# Output of a DFT surrogate for real and hypothetical materials

[ML-r2SCAN with HSE06's shift] Te21Nb9.7Pb1.6O67.7 glass (remark: a learned potential made the glass; this method failed a lab check): predicted Tauc gap = 3.60 eV
[ML-r2SCAN with HSE06's shift] Al–In–Ti–O–N glass (27.3 at.% Al, 9.3 at.% In, 7.5 at.% Ti, 28 at.% O and 28 at.% N) (remark: a learned potential made the glass; this method failed a lab check): predicted Tauc gap = 3.29 eV